a-Nb<sub>0.37</sub>Al<sub>0.36</sub>Hf<sub>0.27</sub>O<sub>2.005</sub> by ML-r2SCAN+rVV10 (remark: a learned potential made the glass) => energy of formation ΔE<sub>f</sub> -3.20 eV per atom
a-Si<sub>0.82</sub>B<sub>0.12</sub>Al<sub>0.06</sub>O<sub>x</sub>N<sub>y</sub> (N/(N+O) = 0.46) by ML-r2SCAN+rVV10 (remark: a learned potential made the glass) => energy of formation ΔE<sub>f</sub> -1.96 eV per atom
a-Zr<sub>0.57</sub>Mg<sub>0.34</sub>Hf<sub>0.09</sub>O<sub>x</sub>N<sub>y</sub> (N/(N+O) = 0.59) by ML-r2SCAN+rVV10 (remark: a learned potential made the glass) => energy of formation ΔE<sub>f</sub> -2.25 eV per atom
amorphous Ge29As24Se47 by ML-r2SCAN+rVV10 (remark: a learned potential made the glass) => energy of formation ΔE<sub>f</sub> -0.09 eV per atom
a-Sr<sub>0.52</sub>Ta<sub>0.37</sub>La<sub>0.11</sub>O<sub>1.61</sub> by ML-r2SCAN+rVV10 (remark: a learned potential made the glass) => energy of formation ΔE<sub>f</sub> -3.30 eV per atom
a-Ta<sub>0.55</sub>Te<sub>0.2</sub>W<sub>0.16</sub>Ti<sub>0.09</sub>O<sub>2.435</sub> by ML-r2SCAN+rVV10 (remark: a learned potential made the glass) => energy of formation ΔE<sub>f</sub> -2.57 eV per atom
a-Al<sub>0.71</sub>Ti<sub>0.26</sub>La<sub>0.03</sub>O<sub>1.63</sub> by ML-r2SCAN+rVV10 (remark: a learned potential made the glass) => energy of formation ΔE<sub>f</sub> -3.28 eV per atom
amorphous B<sub>9</sub>Co<sub>65</sub>Si<sub>26</sub> alloy by ML-r2SCAN meta-GGA (remark: a learned potential made the glass) => energy of formation ΔE<sub>f</sub> -0.13 eV per atom